Machine-learning estimates for real and hypothetical materials (not calculations):

crystal  symmetry  functional  estimated direct band gap [eV]
Zr2Nb2O9  Pmmn  ML-HSE06  4.30
CsYHf2O6  I-4m2  ML-r2SCAN0  6.61
RbMgPO4  P2_1/m  ML-HSE06  6.40
NaTlUCl6  P-31c  ML-r2SCAN+U+rVV10  1.83
KIBr4  C2/c  ML-r2SCAN+rVV10  2.18
C20H10O2  C2/c  ML-HSE06  2.65
Li2NiNp3O12  C2/m  ML-HSE06  2.63
InAsS4  Pbcn  ML-r2SCAN+rVV10  1.76